Estimates from a network trained on simulations for possibly hypothetical materials:

We ran ML-HSE06 hybrid DFT on antisite Se on the W sublattice in WSeO in P$\bar{6}$m2, hexagonal (remark: further charges may be stable) and found that its acceptor ionization energy (0/-) is 1.0 eV. When P on the S site in IrNS in P2$_1$3, cubic is calculated with ML-r2SCAN with HSE06 band edges (remark: further charges may be stable), the acceptor ionization energy (0/-) is 0.2 eV. We ran ML-r2SCAN with HSE06 band edges on a vacant Sr site in SrCaTe$_2$ in R$\bar{3}$m, rhombohedral (remark: further charges may be stable) and found that its acceptor ionization energy (0/-) is 0.3 eV. When Pm on Mg's site in Cu2MgSiTe4 in I-42m is calculated with ML-HSE06 hybrid DFT (remark: further charges may be stable; 4f levels left out), the acceptor ionization energy (0/-) is 1.5 eV. We ran ML-r2SCAN with HSE06 band edges on Ca on the Rb site in RbBaSbO$_4$ in Pnma, orthorhombic (remark: further charges may be stable) and found that its acceptor ionization energy (0/-) is 4.0 eV. When Sr on the K site in K$_3$Na$_2$LiP$_{18}$ in P1, triclinic is calculated with ML-HSE06 hybrid DFT (remark: further charges may be stable), the acceptor ionization energy (0/-) is 2.3 eV. When Li on the Ca site in CaZr$_2$TeO$_8$ in Cmmm, orthorhombic is calculated with ML-r2SCAN with HSE06 band edges (remark: further charges may be stable), the acceptor ionization energy (0/-) is 1.1 eV. When Li on the Mg site in Mg$_5$SeS$_4$ in I4/mmm, tetragonal is calculated with ML-r2SCAN with HSE06 band edges (remark: further charges may be stable), the acceptor ionization energy (0/-) is 0.4 eV. When interstitial H in Sr12Sc6Te8Se13 in P21/c is calculated with ML-DD-RSH-CAM (remark: further charges may be stable), the acceptor ionization energy (0/-) is 1.2 eV. When Ni on Be's site in Ag2BeSiSe4 in I-4 is calculated with ML-HSE06 hybrid DFT (remark: further charges may be stable), the acceptor ionization energy (0/-) is 1.7 eV. We ran ML-r2SCAN with HSE06 band edges on Mg on the Ga site in LuGa$_7$O$_{12}$ in P$\bar{1}$, triclinic (remark: further charges may be stable) and found that its acceptor ionization energy (0/-) is 1.2 eV. We ran ML-r2SCAN with HSE06 band edges on Al on Hf's site in Mg2HfO4 in P4122 (remark: further charges may be stable) and found that its acceptor ionization energy (0/-) is 1.6 eV.